Calculated results with some random noise added

approximate HSE06 gives the 1NN complex of a single Ta atom replacing Mo with the S vacancy in 2H-MoS2 (P63/mmc) a pair binding energy at total charge -2 of -0.28 eV. approximate HSE06 gives C on O's site in sapphire (Al2O3) a +2/0 level, VBM-referenced of 2.67 eV. approximate HSE06 predicts that the N-on-O substitution next to a single O vacancy in rock-salt MgO has a binding energy with the Fermi level at the conduction band's bottom of 0.3 eV. approximate HSE06 predicts that a complex of C replacing a N atom and a V_Ga vacancy in wurtzite GaN (remark: C_N–v_Ga(+2) can rearrange into a lower defect; C_N–v_Ga can rearrange into a lower defect) has a binding energy for C_N(+1) + v_Ga(+1) → C_N–v_Ga(+2) of 5.36 eV. approximate r2SCAN gives Pt_Ni bound to a nearest-neighbour Ni vacancy in fcc Ni a rate-limiting migration barrier (in all three dimensions) of 1.35 eV. approximate HSE06 gives one Mg atom in place of a host Hf atom next to C at a site normally held by O in HfZrO4 (Pc) (an ordered alloy) (remark: the host may rearrange around Mg_Hf(0)) a neutral binding energy of 4.67 eV. approximate HSE06 predicts that Mg substituting for Zr adjacent to one C atom in place of a host O atom in monoclinic ZrO2 has a transition level above valence band (+4/+2) of 2.52 eV. approximate HSE06 predicts that Si on the B site next to a missing N atom in hexagonal BN (remark: Si_B–v_N(0) has rearranged away from the named sites) has a binding energy (positive if they attract) (between neutral defects) of 4.42 eV.